{"compound": "Mg15CdSe8S8", "space_group": "Fmm2", "system": "(001) surface", "method": "ML-DFT (r2SCAN)", "E_surf [J/m2]": 0.69}
{"compound": "CuMgLaSiAl4(102) slab", "space_group": "I-4, #82", "method": "ML-r²SCAN+rVV10", "E_surf [J/m2]": 1.20}
{"compound": "V2GaSb3(112) slab", "space_group": "P-4m2, #115", "method": "ML-DFT (r2SCAN)", "E_surf [J/m2]": 1.01}
{"compound": "Nd2AlIrO6(10-1) slab", "space_group": "P21/c, #14", "method": "ML-DFT (r2SCAN)", "E_surf [J/m2]": 1.75}
{"compound": "Hf2N2Se", "space_group": "Immm", "system": "(001) surface", "method": "ML-DFT (r2SCAN)", "E_surf [J/m2]": 1.02}
{"compound": "Cs3KTe2O8", "space_group": "I4/mmm", "system": "(103) surface", "method": "ML-DFT (r2SCAN)", "E_surf [J/m2]": 0.27}
{"compound": "Y3Mg3MnRh6Au3", "space_group": "Pm", "system": "(011) surface", "method": "ML-DFT (r2SCAN)", "E_surf [J/m2]": 1.48}
{"compound": "Ba4PtCu3(001) slab", "space_group": "Amm2, #38", "method": "ML-DFT (r2SCAN)", "E_surf [J/m2]": 0.23}
{"compound": "ordered MgGa2Ge0.5Sn0.5P4(012) slab", "space_group": "Pm, #6", "method": "ML-DFT (r2SCAN)", "E_surf [J/m2]": 0.81}
{"compound": "Mg12In6Al(21-34) slab", "space_group": "R-3, #148", "method": "ML-DFT (r2SCAN)", "E_surf [J/m2]": 0.61}
{"compound": "Fe4Rh2Pd3(0001) slab", "space_group": "P-3m1, #164", "method": "ML-DFT (r2SCAN)", "E_surf [J/m2]": 1.37}
{"compound": "scheelite-type lutetium arsenate(001) slab", "method": "ML-DFT (r2SCAN)", "E_surf [J/m2]": 0.95}
{"compound": "Co3TiO4(010) slab", "space_group": "Cmmm, #65", "method": "ML-r²SCAN+U+rVV10", "E_surf [J/m2]": 1.13}
{"compound": "VNb2C3(100) slab", "space_group": "I41/amd, #141", "method": "ML-DFT (r2SCAN)", "E_surf [J/m2]": 1.44}
{"compound": "CsZr3Te2(001) slab", "space_group": "P4/nmm, #129", "method": "ML-DFT (r2SCAN)", "E_surf [J/m2]": 0.18}
{"compound": "Ca2CoGe2(11-2) slab", "space_group": "C2/m, #12", "method": "ML-DFT (r2SCAN)", "E_surf [J/m2]": 0.87}